# Values estimated by a neural network for real and hypothetical materials (not first-principles results)

| crystal | symmetry | functional | result |
|---|---|---|---|
| YInSeS | P-6m2, No. 187 | ML-hybrid DFT (HSE06) | electronic permittivity 7.85 |
| Ca2Al5F19 | P21/m, No. 11 | ML-hybrid DFT (HSE06) | electronic permittivity 1.94 |
| Tl3Sc2InSe6 | C2/m, No. 12 | ML-DFT (r2SCAN) | electronic permittivity 9.6 |
| Ra7Na4SrLi28P16 | P-1, No. 2 | ML-hybrid DFT (HSE06) | electronic permittivity 6.63 |
| La3Sc5SiO14 | P3, No. 143 | ML-hybrid DFT (HSE06) | electronic permittivity 4.03 |
| LiSnVO4 | Imma, No. 74 | ML-hybrid DFT (HSE06) | electronic permittivity 3.76 |
| CsSbOF4 | C2, No. 5 | ML-DFT (r2SCAN) | electronic permittivity by r2SCAN 2.21 |
| RbInH2 | Cmcm, No. 63 | ML-hybrid DFT (HSE06) | electronic permittivity 5.18 |